At the ML-r2SCAN+rVV10 level, a PtTe2 contact to monolayer WSSe (S side down) shows an unrelaxed work of adhesion of 0.29 J/m².
According to ML-r2SCAN+rVV10, a ZrSiTe contact to monolayer MoSe2 has an unrelaxed work of adhesion of 0.29 J/m².
At the ML-r2SCAN+rVV10 level, a NbSe2 contact to monolayer h-BN shows an unrelaxed work of adhesion of 0.27 J/m².
According to ML-r2SCAN+rVV10, a TiSe2 contact to monolayer WS2 has an unrelaxed work of adhesion of 0.28 J/m².
At the ML-r2SCAN+rVV10 level, a Nb2CS2 contact to monolayer phosphorene shows an unrelaxed work of adhesion of 0.33 J/m².
According to ML-r2SCAN+rVV10, a Pb (111) contact to monolayer HfS2 has an unrelaxed work of adhesion of 0.48 J/m².
According to ML-r2SCAN+rVV10, monolayer SnO on Ti(11-20) has an unrelaxed work of adhesion of 3.04 J/m².
According to ML-r2SCAN+rVV10, a Pb (110) contact to monolayer BiOCl has an unrelaxed work of adhesion of 0.28 J/m².